Machine-learning estimates, not calculations

Calculations on the +5 state of Nb atom at an interstitial site in SnO2 in P42/mnm (rutile) with estimated r2SCAN yield an activation energy for migration of 1.16 eV.

With ML-predicted r2SCAN, we obtain for Sn on interstitial sites [0] in cuprite Cu2O a migration barrier of 0.56 eV.

With estimated r2SCAN, we obtain for In migration by the interstitial mechanism in BeO in P63mc (wurtzite, charge +3) a migration barrier of 1.75 eV.

With estimated r2SCAN, we obtain for the +1 state of Mo on interstitial sites in AlAs in F-43m (zinc-blende) a migration barrier of 1.5 eV.

Calculations on interstitially diffusing Ga in the +3 charge state in LiTaO3 in R3c (rhombohedral) with surrogate r2SCAN yield a diffusion barrier of 1.89 eV.

With ML-r2SCAN, we obtain for the +3 state of Br(N) diffusing via V(N) in wurtzite AlN a migration energy of 4.55 eV.

With ML-predicted HSE06, we obtain for the +1 state of interstitial Cr in ZnTe in F-43m (zinc-blende) an activation energy for migration of 0.54 eV.

Calculations on Cr(i) in charge state +2 in InP in F-43m (zinc-blende) with surrogate r2SCAN yield a diffusion barrier of 0.98 eV.